Estimates for ideal, clean interfaces

With ML-r2SCAN+rVV10, we obtain for hexagonal TiB$_{2}$ (10-11)/hexagonal Hf (0001) a work of separation of 4.76 J/m².
With ML-r2SCAN+rVV10, we obtain for monoclinic ZrS$_{3}$ (001)/rhombohedral RhF$_{3}$ (01-12) a work of separation of 0.48 J/m².
Calculations on rhombohedral As (0001)/cubic V$_{3}$Si (111) with ML-r2SCAN+rVV10 yield a work of separation of 3.35 J/m².
With ML-r2SCAN+rVV10, we obtain for tetragonal MnO$_{2}$ (100)/tetragonal SnO$_{2}$ (110) a work of separation of 1.34 J/m².
With ML-r2SCAN+rVV10, we obtain for P63/mmc Ti3Al(10-10) on Fm-3m ScS(100) a work of separation of 2.08 J/m².
With ML-r2SCAN+rVV10, we obtain for tetragonal Mo$_{5}$Si$_{3}$ (100)/orthorhombic ScSi (010) a work of separation of 3.01 J/m².
Calculations on rhombohedral KSmS$_{2}$ (10-14)/tetragonal Nd$_{2}$O$_{2}$Te (103) with ML-r2SCAN+rVV10 yield a work of separation of 0.93 J/m².
With ML-r2SCAN+rVV10, we obtain for cubic InAs (111)A/β-ThCl$_{4}$ (100) a work of separation of 0.37 J/m².